Estimated by a model fitted to DFT

Fd-3m LiGa(111) on Fm-3m Co2MnSi(110) by estimated r²SCAN+rVV10 => work of separation 1.94 J/m²
cubic CaF2(110) deposited on orthorhombic PdF4(110) by estimated r²SCAN+rVV10 => work of separation 0.62 J/m²
cubic SrPd2(110) deposited on orthorhombic Nb2B3(010) by estimated r²SCAN+rVV10 => work of separation 3.22 J/m²
P4/mmm NbIr(110) on Pnma Ni3B(011) by estimated r²SCAN+rVV10 => work of separation 4.84 J/m²
monoclinic TiO(20-1) deposited on cubic NdMg2(110) by estimated r²SCAN+rVV10 => work of separation 1.97 J/m²
tetragonal FePd(001) deposited on trigonal ZrS2(0001) by estimated r²SCAN+rVV10 (remark: this method failed a lab check: work of separation) => work of separation 2.36 J/m²
cubic Pd(100) deposited on tetragonal V3B2(110) by estimated r²SCAN+rVV10 => work of separation 5.23 J/m²
hexagonal Ru(0001) deposited on hexagonal Sr(10-11) by estimated r²SCAN+rVV10 => work of separation 2.34 J/m²
cubic Ag(100) deposited on cubic Co2MnSi(111) by estimated r²SCAN+rVV10 => work of separation 2.66 J/m²
rhombohedral LiPb(11-20) deposited on tetragonal In(001) by estimated r²SCAN+rVV10 => work of separation 0.86 J/m²
tetragonal V3S(100) deposited on cubic TaC(100) by estimated r²SCAN+rVV10 => work of separation 2.93 J/m²
cubic InTe(100) deposited on cubic BaMoO3(100) by estimated r²SCAN+rVV10 => work of separation 1.03 J/m²
P63/mmc NbSe2(0001) on P21/m MoTe2(001) by estimated r²SCAN+rVV10 => work of separation 0.33 J/m²
cubic SmRh(111) deposited on trigonal Ag2BaS2(10-11) by estimated r²SCAN+rVV10 (remark: this method failed a lab check: work of separation) => work of separation 1.72 J/m²
cubic TbTe(100) deposited on tetragonal Zr9S2(001) by estimated r²SCAN+rVV10 => work of separation 1.75 J/m²
trigonal TiTe2(0001) deposited on cubic PtIn2(110) by estimated r²SCAN+rVV10 => work of separation 0.74 J/m²